Estimated by a model fitted to DFT

- P2/c GdTaO₄(010) on top of P3̄m1 Sm₂O₂S(0001): ML-predicted r²SCAN+rVV10 work of separation 1.3 J/m²
- P4/mmm MnGa(001) on top of P4₂/mnm MoO₂(100): ML-predicted r²SCAN+rVV10 work of separation 2.9 J/m²
- Pm-3m PdCu3(110) on I4/mmm In(001): ML-predicted r²SCAN+rVV10 work of separation 2.7 J/m²
- Fm-3m YSe(100) on P6/mmm YCo5(10-10): ML-predicted r²SCAN+rVV10 work of separation 2.7 J/m²